ML-r2SCAN+rVV10 with HSE06 band edges gives the Pt2Si (101) [I4/mmm]/ThCl4 (101) [I4_1/amd] interface (remark: this method failed a lab check) a barrier height ΦBn of 1.62 eV.